Note: every value here is a machine-learned estimate of the named method's result; none was calculated or measured. Some random noise has been added.

The short answer is that the ML-predicted DFT (r2SCAN) solute segregation energy (energy with the dopant at its preferred interface site less that with it in the semiconductor) for nickel at an interstitial site at the interface between ScNiGa2 and Si(100) (remark: an idealized interface) is -1.9 eV.
The ML-predicted hybrid DFT (HSE06) binding energy of the complex (neutral defects, energy released on pairing) for the Ge_{Al}–Ru_{i} pair in rhombohedral LaAlO3 is 0.2 eV.
With the ML-predicted hybrid DFT (HSE06) functional, the stepwise interstitial binding energy for chromium at an interstitial site attached to the dopant-decorated vacancy Mg2V in Ge (remark: all defects neutral) works out to 1.6 eV.
The value we adopt for the ML-predicted hybrid DFT (HSE06) binding energy (positive if they attract) (between neutral defects) of Mo_i-Ni_i in cadmium telluride is 1.6 eV.
Modelling an interface between TaB2 (AlB2 type) and SiGe(110) containing the silver interstitial (remark: an idealized interface) with ML-predicted DFT (r2SCAN), one finds that the dopant segregation energy is about -1.7 eV.
The ML-predicted DFT (r2SCAN) number for the segregation energy (negative when the best interface site is more stable than a site inside the semiconductor) of an extra gold atom between lattice sites placed at the Li (bcc)-on-Si(111) interface (remark: an idealized interface) is -3.32 eV.
If ML-predicted hybrid DFT (HSE06) is used for a substitutional Bi impurity at the O site neighboring a substitutional C impurity at the O site in θ-alumina, the resulting pair binding energy (neutral defects, isolated defects minus complex) is about 1.3 eV.
At the ML-predicted r2SCAN+rVV10 level, the work of separation (relaxed, with the impurity staying on whichever surface gives the lower energy) for Pd2Si(0001) covered first with chlorine at an areal density of 4.6 nm^-2 and then with Ir(001) (remark: this method has passed no lab check, and failed one on pairs that react) is 1.36 J m-2.
Q: What is the ML-predicted hybrid DFT (HSE06) binding energy E_b (positive if bound) for neutral pair from neutral constituents for Ge on Zn's site next to S on Te's site in ZnTe (F-43m)? A: 0.6 eV.
When a vacant site bordered by four As in substitutional positions in diamond-cubic Ge (Fd-3m) after capturing a single zinc interstitial (remark: all defects neutral) is treated with ML-predicted hybrid DFT (HSE06), the stepwise interstitial binding energy is 3.46 eV.
Checked the ML-predicted hybrid DFT (HSE06) binding energy (positive if they attract) (between neutral defects) for the (Bi_Si–Mn_Si) defect complex in beta-Si3N4 and got 5.0 eV.
As for an interstitial chlorine atom added to the dopant-decorated vacancy C2V in diamond cubic Si, the interstitial trapping energy (energy before capture minus energy after, neutral charge states throughout) with ML-predicted hybrid DFT (HSE06) comes out at 4.9 eV.
The short answer is that the ML-predicted r2SCAN+rVV10 relaxed interfacial work of separation for the Li(110)/ZnO(10-10) interface with an amount of titanium equivalent to 1.17 ML (remark: this method failed a lab check: a work of adhesion's change between two substrates) is 1.63 J m-2.
In ML-predicted hybrid DFT (HSE06), the Eb (neutral defects, isolated defects minus complex) associated with Ru on Ge's site next to W on Ge's site in diamond-cubic Ge (Fd-3m) is about 1.39 eV.
The ML-predicted hybrid DFT (HSE06) value of the Eb (positive if bound) for neutral defects for a nearest-neighbor C_{O}–Mg_{Cu} pair in cuprite Cu2O is 0.9 eV.
If you need the interfacial segregation energy (energy at the preferred interface site, taking the semiconductor interior as zero) for phosphorus substituting for Si at an interface site in the Hf/Si(110) stack (remark: an idealized interface), ML-predicted DFT (r2SCAN) gives about -1.3 eV.
Evaluating the relaxed separation energy per unit area for the Rh(001)/La2O3(0001) boundary decorated with boron at 5.6 atoms per nm² (remark: not checked against measurements) with ML-predicted DFT (r2SCAN) gives 1.4 J m-2.
